Estimated by a model fitted to DFT

{"formula": "ZrMo2(100) covered by YB12(100)", "xc": "ML-estimated r2SCAN+rVV10", "work of separation [J/m²]": 5.73}
{"formula": "Li3Sb(100) covered by Rb2O(100)", "xc": "ML-estimated r2SCAN+rVV10", "work of separation [J/m²]": 1.34}
{"formula": "NbSb2(20-1) covered by Nb3Sn(100)", "xc": "ML-estimated r2SCAN+rVV10", "work of separation [J/m²]": 2.61}
{"formula": "ZrNi3(10-10) covered by Au(110)", "xc": "ML-estimated r2SCAN+rVV10", "work of separation [J/m²]": 3.72}
{"formula": "P-31c Ti3O(0001) on Pm-3m YAg(110)", "xc": "ML-estimated r2SCAN+rVV10", "work of separation [J/m²]": 2.99}
{"formula": "NbP(103) covered by Mo2B(001)", "xc": "ML-estimated r2SCAN+rVV10", "work of separation [J/m²]": 4.29}
{"formula": "R-3m Pt3Te4(0001) on P-3m1 SrMg2As2(0001)", "xc": "ML-estimated r2SCAN+rVV10", "remark": "this method failed a lab check: work of separation", "work of separation [J/m²]": 0.52}
{"formula": "Co2AlSi2(0001) covered by Al(100)", "xc": "ML-estimated r2SCAN+rVV10", "work of separation [J/m²]": 2.23}
{"formula": "NbGe2(10-10) covered by Pt(100)", "xc": "ML-estimated r2SCAN+rVV10", "work of separation [J/m²]": 4.46}
{"formula": "YOF(0001) covered by K(110)", "xc": "ML-estimated r2SCAN+rVV10", "remark": "this method failed a lab check: work of separation", "work of separation [J/m²]": 0.34}
{"formula": "KMgF3(110) covered by Ti2GaN(0001)", "xc": "ML-estimated r2SCAN+rVV10", "remark": "this method failed a lab check: work of separation", "work of separation [J/m²]": 1}
{"formula": "ZrAl3(101) covered by ZrTe3(001)", "xc": "ML-estimated r2SCAN+rVV10", "work of separation [J/m²]": 1.37}